Estimates for ideal, clean interfaces

With ML-estimated r2SCAN+rVV10, we obtain for Fm-3m Ni(111) grown on P-3m1 Ag2BaS2(10-11) (remark: this method failed a lab check: work of separation) a work of separation of 1.4 J/m². With ML-estimated r2SCAN+rVV10, we obtain for Pm-3m ThRh3(100) grown on P4/mmm TiAl(001) a work of separation of 7.12 J/m². Calculations on VC(110) (rock salt structure) with a Ni(001) overlayer with ML-estimated r2SCAN+rVV10 (remark: this method has passed no lab check, and failed one on pairs that react) yield a work of separation of 4.82 J/m². Calculations on P6222 NbSi2(0001) grown on P63/mmc Ru(10-10) with ML-estimated r2SCAN+rVV10 yield a work of separation of 5.49 J/m². Calculations on Fm-3m Pt(110) grown on Pm-3m PaIr3(110) with ML-estimated r2SCAN+rVV10 yield a work of separation of 5.74 J/m². Calculations on AgMg(110) on ZrO2(100) (polar orthorhombic hafnia structure) with ML-estimated r2SCAN+rVV10 (remark: this method failed a lab check: a work of adhesion's change between two substrates) yield a work of separation of 1.03 J/m². With ML-estimated r2SCAN+rVV10, we obtain for P6/mmm TiB2(10-12) on P6/mmm TaB2(10-12) a work of separation of 7.16 J/m². With ML-estimated r2SCAN+rVV10, we obtain for I4/mmm In(001) on Cmc21 K2Se3(010) (remark: this method failed a lab check: work of separation) a work of separation of 1.23 J/m². Calculations on P63/mmc MoSe2(0001) on P4/nmm TmOI(001) with ML-estimated r2SCAN+rVV10 yield a work of separation of 0.26 J/m². Calculations on P-31c Ti3O(10-11) grown on P63/mmc Ti2AlN(0001) with ML-estimated r2SCAN+rVV10 yield a work of separation of 3.82 J/m². Calculations on P63/mmc WB2(0001) grown on I4/mmm Ba4As2O(001) with ML-estimated r2SCAN+rVV10 (remark: this method failed a lab check: work of separation) yield a work of separation of 1.59 J/m². Calculations on Pm-3m KNiF3(100) grown on Pm-3m KMgF3(100) with ML-estimated r2SCAN+rVV10 yield a work of separation of 1.4 J/m².